# A fitted model's guesses for materials that may not exist (not calculations)

Formula; Functional; Remark; Young's modulus [GPa]
a-Sn0.43Zr0.31Ge0.22Hf0.04O2; ML-r²SCAN+rVV10; a learned potential made the glass; 117